Approximate values from a learned model for possibly hypothetical materials (not calculations).

* Rh(001) on ThO2(111) (fluorite structure): ML-r2SCAN+rVV10 (remark: this method failed a lab check) angle of contact 119 degrees
* Pt3Sn (111)–Al2O3 (01−12) (corundum type) interface: ML-r2SCAN+rVV10 (remark: this method failed a lab check) angle of contact 107 degrees
* Al3Sc (111)–TiSi2 (001) (C54 type) interface: ML-r2SCAN+rVV10 (remark: this method failed a lab check) angle of contact 31 degrees
* RuAl (110)–FeSi-structured RhSi (001) interface: ML-r2SCAN+rVV10 (remark: this method failed a lab check) angle of contact 69 degrees
* Ag (001)–wolframite-structured InTaO4 (−111) interface: ML-r2SCAN+rVV10 (remark: this method failed a lab check) angle of contact 108 degrees
* TiN (001)–orthorhombic perovskite-structured NaTaO3 (010) interface: ML-r2SCAN+rVV10 (remark: this method failed a lab check) angle of contact 127 degrees
* CuZn (110)–O-ended delafossite-structured PtCoO2 (01−11) interface: ML-r2SCAN+rVV10 (remark: this method failed a lab check) angle of contact 69 degrees
* Tl (0001)–MnP-structured NiSi (210) interface: ML-r2SCAN+rVV10 (remark: this method failed a lab check) angle of contact 0 degrees